ML-r²SCAN predicts that trigonal LaVNi2Ge2 (P-3m1, No. 164) has an estimated energy gap of 0.00 eV.

ML-r²SCAN predicts that cubic YZr31C32 (Pm-3m, No. 221) has a B0 of 227 GPa.

ML-r²SCAN predicts that tetragonal Zn12CuPt2Au (I-4m2, No. 119) has an estimated energy gap of 0.00 eV.

ML-r2SCAN+rVV10 predicts that amorphous Ta53Ti42Bi5 oxide (remark: a learned potential made the glass) has an E_form of -3.07 eV atom⁻¹.

ML-r²SCAN predicts that a Ca3Ti electrode on SiO2 (remark: a learned potential made the glass) has an ideal work of separation with unrelaxed surfaces of 3.22 J/m².

ML-r2SCAN+rVV10 gives monoclinic MgHgGeSe4 (C2/m, No. 12) a hole effective mass of 0.81 m0.

ML-r2SCAN with HSE06 band edges predicts that CoAl on Si(001) (remark: this method failed a lab check) has an electron injection barrier of 0.51 eV.

an ML model of the study of a defect (r2SCAN, against HSE06's band edges, with one trapped carrier's self-interaction removed) gives the Al interstitial (Al_i) in orthorhombic RbWSbO6 (Ima2, No. 46) (remark: further charges may be stable) a formation energy of the defect with the Fermi level at mid-gap, under growth conditions that favour it of 0.25 eV.

ML-r²SCAN predicts that amorphous Co92Bi8 (remark: a learned potential made the glass) has a mass per unit volume of 9.35 g/cc.

ML-r2SCAN+U gives rhombohedral MnIn2SiO6 (R3, No. 146) an electron effective mass m* of 0.32 m0.

ML-PBEsol+U gives tetragonal RuTaO4 (I4_1md, No. 109) (remark: without LO-TO splitting) a top zone-centre optical mode of 827 cm^-1.

ML-r2SCAN+rVV10 gives the LaScO3(010) (orthorhombic perovskite structure)/Al3Sc(111) interface (remark: this method failed a lab check) an interfacial work of separation of 1.55 J/m².

ML-r²SCAN predicts that monoclinic Dy2PdCu (P2_1/m, No. 11) has a rigidity modulus of 23.1 GPa.

ML-r2SCAN+rVV10 predicts that the Ni2B(112) (CuAl2 structure)/Pd(111) interface (remark: this method failed a lab check) has an interfacial work of separation of 3.98 J/m².

ML-r²SCAN predicts that Ca2ZnAs3 (Cm) has an unscreened plasma frequency of 2.67 eV.

ML-HSE predicts that monoclinic Mg2VCd2MoO9 (P2_1, No. 4) has an estimated energy gap of 2.37 eV.

ML-HSE06 with spin–orbit coupling predicts that Si0.9375Ge0.0625/Si0.34375Ge0.65625 on Ge(001) (remark: this method failed a lab check) has a VBM of Si0.9375Ge0.0625 relative to Si0.34375Ge0.65625 of -0.28 eV.

ML-HSE predicts that K2Sr4Ga2SbF13 (P-1) has an estimated energy gap of 2.97 eV.

ML-r2SCAN+rVV10 predicts that GeP2Pd4S11 (C2/m) has a formation enthalpy of -0.39 eV atom⁻¹.

ML-r2SCAN+rVV10 with HSE06 band edges gives a vacancy on the Li sublattice (VLi) in orthorhombic Li2CdSnSe2S2 (Fmm2, No. 42) (growth conditions giving the lowest defect formation energy) (remark: further charges may be stable) a formation energy with the Fermi level at midgap of 0.82 eV.

ML-r2SCAN+rVV10 with HSE06 band edges gives tetragonal Cu2CdSnTe4(101) with a tetragonal InGaP2(100) [zincblende (110)] overlayer a VBM of InGaP2 relative to Cu2CdSnTe4 of -0.44 eV.

ML-HSE gives monoclinic Li2BiSbMo4S16(10-1) (C2/c, No. 15) (from the bulk band edges) an ionisation energy of 6.04 eV.

ML-HSE predicts that Sm incorporated on the W sublattice (SmW) in orthorhombic Lu2WO6 (P2_12_12_1, No. 19) (remark: further charges may be stable; 4f levels left out) has a (0/+) thermodynamic transition level above the valence band edge of 1.16 eV.

ML-r2SCAN, quasi-harmonic to first order predicts that hexagonal V2PdC (P6_3/mmc, No. 194) has a direction-averaged linear expansion coefficient αL(300 K) computed with the r2SCAN functional of 8.1 ×10⁻⁶ K⁻¹.

ML-r2SCAN+rVV10 predicts that monoclinic Rb2Pb3Br8(001) (C2/m, No. 12) (from the bulk band edges) has an ionisation energy of 6.16 eV.

ML-r2SCAN+rVV10 predicts that a cubic ScPt(111)/GaSe(0001) [P6_3/mmc] junction (remark: this method failed a lab check) has an interfacial work of separation of 0.80 J/m².

ML-r²SCAN predicts that monoclinic Bi2CaTiO6 (P2_1/c, No. 14) has a r2SCAN-calculated ε_inf of 6.08.

ML-r2SCAN with HSE06 band edges predicts that Cl incorporated on the O sublattice (ClO) in triclinic MgGe2O5 (P-1, No. 2) (growth conditions giving the lowest defect formation energy) (remark: further charges may be stable) has a formation energy with the Fermi level at midgap of 1.60 eV.

an ML model of a dielectric-dependent hybrid with spin–orbit coupling predicts that the β-In0.25Ga1.75O3–β-Al0.75Ga1.25O3 heterointerface, pseudomorphic on β-Al0.25Ga1.75O3(001) (remark: this method failed a lab check) has a CBM of β-Al0.75Ga1.25O3 relative to β-In0.25Ga1.75O3 of 0.83 eV.

ML-r²SCAN gives amorphous Si55Y22B13Mg10 oxynitride with 18% N (remark: a learned potential made the glass) a low-frequency dielectric constant of 8.4.

ML-r2SCAN+rVV10 with HSE06 band edges gives the cubic Cr(110)/cubic BaSe(100) contact (remark: this method failed a lab check) an electron injection barrier of 0.10 eV.

ML-HSE gives antisite Te on the Al sublattice (TeAl) in defect chalcopyrite ZnAl2Te4 (remark: further charges may be stable) a (0/+) thermodynamic transition level above the valence band edge of 0.83 eV.